These calculated values have been blurred a little, so none is exact.

For the migration energy (Em) for three-dimensional transport of silver interstitial migration in strontium titanium trioxide (SrTiO3) (I4/mcm, No. 140, tetragonal, singly positive), approximate r²SCAN yields 1.19 eV.
Density functional theory with approximate r²SCAN puts the 2D migration barrier in the (0 0 1) plane for phosphorus interstitial migration in beryllium monoxide (BeO) (P6_3mc, No. 186, wurtzite, net charge +5) (remark: In r2SCAN another form that isn't compact lies up to 0.1 eV below the one that the barrier counts from) at 3.01 eV.
Result for fluorine interstitial migration in titanium(IV) oxide (TiO2) (P4_2/mnm, No. 136, rutile, singly negative) (remark: In r2SCAN a form with the displaced host atom further from the guest, or the host further rearranged, lies up to 0.2 eV below the lowest compact form), approximate HSE06 level, ΔEm ([0 0 1] direction): 0.24 eV.
The approximate r²SCAN functional places the migration energy (Em) for three-dimensional transport for diffusion of the As_P-V_P complex in gallium monophosphide (GaP) (F-43m, No. 216, zinc-blende, singly positive) at about 2.93 eV.
Approximate HSE06 ΔEm ([0 0 1] direction) for platinum interstitial migration in germanium(IV) oxide (GeO2) (P3_121, No. 152, α-quartz, net charge 0): 0.3 eV.
